Machine-learning estimates for materials that may not exist (not simulated directly):

With ML-r2SCAN with HSE06's shift, we obtain for amorphous Zn–Sn–W–O (17 at.% Zn, 10.5 at.% Sn, 8.7 at.% W and 63.9 at.% O) (remark: a learned potential made the glass; this method failed a lab check) an estimated Tauc bandgap Eg of 3.59 eV.

With ML-r2SCAN, we obtain for La2Co2Ge2C [C2/m, No. 12] an enthalpy of formation of -0.55 eV/atom.

With ML-r2SCAN+rVV10, we obtain for amorphous WGeTe (atomic ratio W:Ge:Te = 11:17:72) (remark: a learned potential made the glass) an E of 22.6 GPa.

With ML-HSE06 + spin-orbit coupling, we obtain for AlGaN (Al fraction 0.6875)/Mg0.25Cd0.0625Zn0.6875O, (0001) orientation, at the in-plane lattice constant of MgO (remark: this method failed a lab check) a VBO (Al0.6875Ga0.3125N relative to Mg0.25Cd0.0625Zn0.6875O) of -0.34 eV.

Calculations on HfBe2GaN3 [P63/mmc, No. 194] with ML-HSE06 yield an estimated Eg of 1.03 eV.

Calculations on a S antisite on the Sn site (S_Sn) in K2SnSe2S [C2/m, No. 12] with ML-r2SCAN+rVV10 with HSE06 band edges (remark: further charges may be stable) yield a charge-state transition level (+/0) referenced to the VBM of 0.64 eV.

With ML-r2SCAN+rVV10, we obtain for Na3CaZn4In3As6Se23 [Fdd2, No. 43] a hole mass of 3.2 m_e.

With ML-r2SCAN+rVV10, we obtain for Rb3K2AuSb2 [R-3m, No. 166] a shear modulus μ of 8.4 GPa.

Calculations on an interstitial H atom (H_i) in InGa7O12 [P-1, No. 2] with ML-DD-RSH-CAM (remark: further charges may be stable) yield a charge-state transition level (+/0) referenced to the VBM of 5.39 eV.

Calculations on an interstitial H atom (H_i) in Ba9Nb4Si2O19 [P63mc, No. 186] with ML-HSE06 (remark: further charges may be stable) yield a charge-state transition level (0/−) referenced to the VBM of 1.16 eV.

With ML-r2SCAN with HSE06 band edges, we obtain for K at the Ba position (K_Ba) in Ba2SmSbTe6 [R-3, No. 148] (remark: further charges may be stable; 4f levels left out) a charge-state transition level (0/−) referenced to the VBM of 0.02 eV.

With ML-HSE06, we obtain for NaCa2AgC3O9 [C2/c] an estimated Eg of 4.78 eV.

Calculations on CsTlZrTe3 [Cc, No. 9] with ML-r2SCAN yield a hole mass of 1.02 m_e.

Calculations on Fd-3m LaRu2(110) on P63/mmc LiNbO2(0001) with ML-r2SCAN+rVV10 with HSE06 band edges (remark: this method failed a lab check) yield a φBn of 1.48 eV.

Calculations on C18H16FNO2 [P21] with ML-r2SCAN+rVV10 (remark: without LO-TO splitting) yield an ω_max(Γ) of 3227 cm-1.

Calculations on Er4Be4RuS11 [P63/mmc] with ML-r2SCAN (remark: 4f levels left out) yield an estimated Eg of 1.28 eV.

Calculations on AlN (10-10) contacted by V3Pd with ML-r2SCAN yield a specific interface energy γi of 2.27 J m-2.

Calculations on apatite-type Cd5(PO4)3Cl with ML-DD-r2SCANH with spin-orbit coupling yield an estimated Eg of 5.58 eV.

Calculations on SnMoO2S2 [P3m1] (temperature: 300) with ML-r2SCAN+rVV10 yield a mean κ_lat at 300 K with no phonon–isotope scattering (r2SCAN phonon BTE) of 62 W/m·K.

Calculations on Sc2SrU2O7 [R32] with ML-r2SCAN+U yield an electron effective mass m* of 1.02 m_e.

Calculations on TaGa3Fe2O10 [P1, No. 1] with an ML model of a calculation of effective masses (r2SCAN on HSE06's structure, without spin-orbit coupling) yield a ⟨mh*⟩ of 5.2 m_e.

With ML-r2SCAN, we obtain for amorphous B–Lu–O–N (38.2 at.% B, 7.3 at.% Lu, 27.3 at.% O and 27.3 at.% N) (remark: a learned potential made the glass) a DC dielectric constant of 7.00.

With ML-r2SCAN+rVV10, we obtain for P42/mnm ZnSb2O6(101) on I-42d AgInS2(101) (remark: this method failed a lab check) a work of separation W_sep of 1.10 J m-2.

Calculations on Ti at the Fr position (Ti_Fr) in Fr2SiF6 [Fm-3m, No. 225] with ML-r2SCAN with HSE06 band edges (remark: further charges may be stable) yield a charge-state transition level (0/−) referenced to the VBM of 8.19 eV.